Predictions of a model fitted to DFT for known or invented materials:

According to ML-r2SCAN+U and HSE06, monoclinic Zn2NiWO6 (P2_1/c) has a low-frequency dielectric constant of 26.7. At the ML-DFT (r2SCAN) level, InScP2 (Aem2) shows a low-frequency dielectric constant of 22.3. According to ML-DFT (r2SCAN), CeOBr (P4/nmm) has a low-frequency dielectric constant of 16.3. According to ML-DFT (r2SCAN), monoclinic RhAs2 (rhodium diarsenide) (P2_1/c) has a low-frequency dielectric constant of 30.7.